Estimates for ideal, clean interfaces

compound; theory; work of separation (WoS) [J m-2]
film of hexagonal TaB2(0001) on rock-salt HoS(100); surrogate r2SCAN+rVV10; 2.44